Learned estimates of DFT results (not simulated directly)

monoclinic MgInSiN3 (P21, monoclinic), vacancy on the Mg sublattice, growth conditions giving the lowest defect formation energy; ML-r2SCAN with HSE06 band edges (remark: further charges may be stable); defect formation energy with EF halfway between the VBM and CBM: 4.42 eV
tetragonal ThCl4 (I41/amd, tetragonal), Sr incorporated on the Th sublattice; ML-DD-RSH-CAM (remark: further charges may be stable); (0/1-) defect level above the top of the valence band: 1.71 eV
monoclinic RbTaSb2 (C2/c, monoclinic); ML-DFT (r2SCAN); estimated energy band gap: 0.04 eV
monoclinic Pr24Mg7Bi (C2/m, monoclinic); ML-DFT (r2SCAN); incompressibility: 31.9 GPa
amorphous Sn57Zn20Hf14In9 oxide; ML-r2SCAN+rVV10 (remark: a learned potential made the glass); density ρ: 6.93 g/cm^3
rhombohedral AlInSn2S6 (R3, rhombohedral); ML-G0W0 with spin-orbit coupling; estimated energy band gap: 1.30 eV
Sr (P63/mmc), dilute Ca solute; ML-DFT (r2SCAN); solution energy E_sol (elemental solute reference): 0.26 eV
orthorhombic La3IrAg2 (Cmmm, orthorhombic); ML-DFT (r2SCAN); formation energy: -0.44 eV/atom
Co3GaAl2Se6 (C2), Co on Ga's site, in the growth that favours it most; ML-r2SCAN with HSE06 band edges (remark: further charges may be stable); defect formation energy with EF halfway between the VBM and CBM: 0.40 eV
PtIn2 on a Cd2SeTe (110) substrate; ML-DFT (r2SCAN); interfacial energy: 0.72 J/m^2
Sc (0001)–YF3 (001) (β-YF3 structure) interface; ML-r2SCAN+rVV10 (remark: this method failed a lab check); interfacial work of separation: 1.29 J/m^2
triclinic Y2MgZn2Cd2Se8 (P-1, triclinic); ML-r2SCAN+rVV10 (remark: without LO-TO splitting); highest phonon wavenumber at q = 0 (without LO–TO splitting): 261 cm-1
amorphous Y56Sc34Ta10 oxide; ML-r2SCAN with HSE06's shift (remark: a learned potential made the glass; this method failed a lab check); estimated Tauc gap: 5.19 eV
rhombohedral Sr2CoGa3 (R3m, rhombohedral); ML-DFT (r2SCAN); formation energy: -0.30 eV/atom
hexagonal In8W7Se14S8 (P-6, hexagonal), neutral vacancy on the S sublattice, S-rich conditions; ML-DFT (r2SCAN); formation energy E_f: 3.00 eV
tetragonal NbV3W4 (P4/mmm, tetragonal), neutral vacancy on the W sublattice, W-rich conditions; ML-DFT (r2SCAN); formation energy E_f: 3.32 eV